Estimates, from a fitted model

Columns: ML-estimated characteristic Debye temperature [K]; ML-estimated volume per atom [Å³ per atom]; ML-estimated Knoop hardness [GPa]; ML-estimated thermal conductivity [W/mK]; ML-estimated bulk modulus K [GPa]
NiCuAs is 263, 13.04, 2.79, 14.9, 133
HfAlIr₂ is 306, 15.46, 9.5, 35.8, 254
La₄C₂₁Pd₁₀ is 349, 13.88, 7.8, 8.8, 120
Cr₀.₉Fe₀.₁ is 571, 12.03, 6.7, 13.4, 184
ordered CuIn₀.₅Al₀.₅S₂ is 316, 19.79, 3.36, 2.81, 81
Ru₀.₅Mo₀.₅ is 426, 14.47, 4.03, 47.5, 282
Ca₂Er₃Zn₂₈ is 343, 16.86, 4.75, 28.2, 81
YbWC2 is 374, 12.30, 17.3, 15.4, 210